Surrogate-model predictions for materials that may not exist (not first-principles results)

compound, symmetry, system, method, remark, result
P-3m1 SrMg2As2(0001) on I4/mmm La2O2Te(103), -, -, ML-r2SCAN+rVV10 with HSE06 band edges, -, hole barrier from SrMg2As2 into La2O2Te 0.46 eV
FeSc2N3, P-3m1, "neutral N vacancy, N-rich", ML-DFT-r2SCAN, -, energy of formation 1.12 eV
GaAlAs2, R3m, Co on Al's site, ML-DFT-HSE06, further charges may be stable, (0/-1) acceptor level above the valence band 0.14 eV
Cu3Au (111)/ZrO2-ended BaZrO3 (001) stack, -, -, ML-r2SCAN+rVV10 with HSE06 band edges, -, n-type barrier height 1.85 eV
ferroelectric orthorhombic HfO2 (210) on BaSiO3 (001), -, -, ML-r2SCAN+rVV10, this method failed a lab check, interface separation energy 1.50 J m⁻²
a-Hf0.6Be0.4Te1.6–single-layer MoSe2 interface, -, -, ML-r2SCAN with hybrid band edges, a learned potential made the glass; this method failed a lab check, conduction band offset (Hf0.6Be0.4Te1.6 relative to MoSe2) 1.22 eV
Mg4NiGa, "C2/c, no. 15", -, ML-DFT-r2SCAN, -, plasma energy ħω_p 4.32 eV
crystalline MoPd on amorphous ZrO2 with 4.5 O/nm² between them, -, -, ML-DFT-r2SCAN, a learned potential made the glass, unrelaxed interfacial separation energy per unit area 2.71 J m⁻²
Zn (0001)/MgF2 (100) stack, -, -, ML-r2SCAN+rVV10 with HSE06 band edges, -, n-type barrier height 2.16 eV
SrGa2O4, P21, "Sr migration by the interstitial mechanism, charge: 2, path: the easiest", ML-r2SCAN on a learned potential's paths, -, migration energy ΔE_m 0.81 eV
amorphous Mo36B32N32 at 2.751 g/cm³, -, -, ML-r2SCAN+rVV10, a learned potential made the glass, elastic modulus (E) 344 GPa
ZnAu5Fe, P4/mmm, -, ML-DFT-r2SCAN, -, bulk modulus B 136 GPa
FeNiP6, "Pna21, no. 33", -, ML-DFT-r2SCAN, -, bulk modulus B 146 GPa
Cu3MoO3F3, "R3, no. 146", "Mo vacancy (V_Mo) diffusion, ion charge: 2, path: the easiest", ML-HSE06 on a learned potential's paths, -, migration energy ΔE_m 1.50 eV
amorphous Cu71Ba29 oxynitride with 8% N, -, -, ML-r2SCAN+rVV10, a learned potential made the glass, formation energy E_f -1.53 eV atom⁻¹
amorphous B17Zr15Se68, -, -, ML-r2SCAN with HSE06's shift, a learned potential made the glass; this method failed a lab check, predicted Tauc-plot optical bandgap 1.81 eV
ScLuSi2, Pmmn, -, ML-DFT-r2SCAN, -, G 72 GPa
YNbO4, "Cmc21, no. 36", -, ML-DFT-r2SCAN, -, bulk modulus B 137 GPa
ZnS0.1875Te0.8125/Zn0.3125Mg0.6875Se on InP(001), -, -, ML-HSE06 with spin–orbit coupling, this method failed a lab check, hole barrier from ZnS0.1875Te0.8125 into Zn0.3125Mg0.6875Se 1.42 eV
Al2CoPd, "P4/mmm, no. 123", -, ML-DFT-r2SCAN, -, bulk modulus B 166 GPa
RhO2 on α-Ga2O3(0001), -, -, ML-r2SCAN with HSE06 band edges, this method failed a lab check, n-type barrier height 2.85 eV
Dy6TmS8, "Fm-3m, no. 225", -, ML-DFT-r2SCAN, -, bulk resistivity at room temperature 26.8 uOhm cm
"Sn0.0625Ge0.9375/Ga0.6875In0.3125P, strained to Zn0.6875Cd0.3125Se (001)", -, -, ML-HSE06 with spin–orbit coupling, this method failed a lab check, hole barrier from Ge0.9375Sn0.0625 into In0.3125Ga0.6875P 0.90 eV
Lu2Ti2O7, Fd-3m, "neutral O vacancy, O-rich", ML-DFT-r2SCAN, -, energy of formation 5.28 eV